Surrogate-model predictions

Task: estimate the ML-HSE06 result for Cu on Hf's site next to Mn on Hf's site in polar orthorhombic HfO2.
Answer: binding energy (positive if they attract) (Cu_Hf(0) + Mn_Hf(+1) → Cu_Hf–Mn_Hf(+1)) 0.64 eV